These notes report only estimates from a machine-learned model of what the named methods would give, not calculations or measurements. Some random noise has been added.

Method: ML-DFT-r2SCAN; property: segregation energy (minimum dopant energy over interface sites minus its energy within the semiconductor); structure: an extra Fe atom between lattice sites at the junction of Cu (fcc) and Ge(110) (remark: an idealized interface); value: -1.4 eV.
For a single Sn atom replacing Ge at the junction of CaGe and Ge(001) (remark: an idealized interface), the dopant segregation energy (best interface site relative to the semiconductor interior, negative if the interface is preferred) at the ML-DFT-r2SCAN level of theory is -0.1 eV.
Going by ML-DFT-HSE06, the E_bind for neutral defects (> 0 is attractive) for a tungsten–silver defect pair (W_i–Ag_Ge) in diamond-cubic Ge (Fd-3m) should be 1.5 eV.
Within ML-DFT-HSE06, the attachment energy (one extra neutral interstitial joining a neutral cluster, positive if bound) for a vacancy decorated with four Be on adjacent substitutional sites in diamond-cubic Ge (Fd-3m, #227) with the C interstitial attached comes to 3.4 eV.
The relaxed work of adhesion obtained with ML-r2SCAN+rVV10 for Os(0001) in contact with delafossite-structured PdCoO2(01-12) across an interface containing 0.17 ML of O (remark: this method has passed no lab check, and failed one on pairs that react) is about 1.89 J m-2.
ML-DFT-r2SCAN | Rh(001) in contact with orthorhombic perovskite-structured LaScO3(100) across an interface containing O at 8.7 atoms per nm² (remark: not checked against measurements) | interfacial work of separation (both surfaces relaxed, impurity retained by the one that binds it more strongly) | 1.3 J m-2
This section concerns Ag on Al's site next to interstitial Nb in wurtzite AlN (P63mc), whose E_bind (neutral defects, positive if bound) in ML-DFT-HSE06 is 6.36 eV.
